Machine-learning estimates, not calculations

Compound, Functional, Remark, Work of separation [J/m²]
trigonal SiO2(10-10) covered by orthorhombic IrGe(011), ML-predicted r2SCAN+rVV10, this method failed a lab check: work of separation, 1.81
Fd-3m TiW(110) [bcc (110)] on P42/mnm FeF2(110), ML-predicted r2SCAN+rVV10, this method failed a lab check: work of separation, 2.12